Machine-learning estimates, not calculations

[ML-predicted HSE06] bixbyite In2O3, complex of a Be atom at an interstitial site and interstitial Co: binding energy of the pair in charge state +4 = -1.24 eV
[estimated HSE06] HfZrO4 in Pc, Sb on the Zr sublattice paired with W occupying one Zr site at nearest-neighbour distance, an ordered alloy: complex binding energy with E_F at the host's own trapped hole's level = 0.03 eV
[estimated HSE06] beta-Si3N4 in P63/m, Ge on Si's site next to interstitial Cr: energy gain upon Ge_Si(0) + Cr_i(0) → Ge_Si–Cr_i(0) = 0.48 eV
[ML-predicted HSE06] fluorite CeO2, Li atom at an interstitial site beside Al at a Ce site: pair binding energy at total charge 0 = 0.81 eV
[ML-estimated HSE06] orthorhombic Si2N2O, nearest-neighbor pair of interstitial O and Zr in place of one Si atom: binding energy for Zr_Si(0) + O_i(0) → Zr_Si–O_i(0) = 0.64 eV
[ML-estimated HSE06] wurtzite GaN, complex of a Fe atom occupying a Ga site and Zr replacing a Ga atom: pair binding energy at total charge +1 = 0.09 eV
[ML-HSE06] wurtzite AlN, complex of a substitutional Y impurity at the Al site and interstitial vanadium: complex binding energy (positive means attraction) for (Y_Al–vanadiumᵢ)³⁺ from Y_Al⁰ + vanadiumᵢ³⁺ = 0.31 eV
[estimated HSE06] B4 ZnO, C replacing an O atom beside As at an O site: defect-pair binding energy for As_O(+1) + C_O(0) → As_O–C_O(+1) = 1.99 eV
[ML-HSE06] α-quartz SiO2, single Te atom replacing O in the first coordination shell of Zn at a site normally held by Si: binding energy, neutral complex from neutral partners = 4.36 eV
[ML-HSE06] beta-Ga2O3, Re substituting for Ga immediately neighbouring the Sc-on-Ga substitution: binding energy (positive if they attract) (Re_Ga(+1) + Sc_Ga(0) → Re_Ga–Sc_Ga(+1)) = 0.07 eV
[estimated HSE06] germanium, Mn interstitial with Zr occupying one Ge site as its nearest neighbour: complex binding energy with E_F at the conduction band's bottom = 0.39 eV
[ML-predicted HSE06] zinc-blende GaAs in F-43m, Ta on Ga's site next to interstitial F: energy lowering upon pairing, Ta_Ga(+1) + F_i(-1) → Ta_Ga–F_i(0) = 0.61 eV
[surrogate HSE06] cubic Y2O3 in Ia-3, O atom at an interstitial site beside Ta at an Y site: binding energy (Fermi level at mid-gap) = 1.33 eV
[ML-predicted HSE06] diamond, complex of Sn on the C sublattice and interstitial K at nearest-neighbour separation: energy released by the reaction Sn_C(0) + K_i(+1) + 2 e⁻ → Sn_C–K_i(-1) = 0.3 eV
[ML-estimated HSE06] monoclinic ZrO2 in P21/c, complex of Ca substituting for Zr and a Fe interstitial: fixed-charge binding energy (q = -2) = 0.31 eV
[estimated HSE06] wurtzite BeO in P63mc, nearest-neighbor pair of lanthanum replacing a beryllium atom and a chlorine atom occupying an oxygen site: pair binding energy (Cl_O(+1) + La_Be(-1) → Cl_O–La_Be(0)) = 2.52 eV